# Output of a DFT surrogate for materials that may not exist (not calculations)

Calculations on AgMgUS4 (space group No. 74) with ML-r²SCAN yield an average phonon frequency ⟨ω⟩ of 188 cm⁻¹.

Calculations on BaSmZnSnPb (space group No. 2) with ML-r2SCAN+rVV10 yield an average phonon frequency ⟨ω⟩ of 91 cm⁻¹.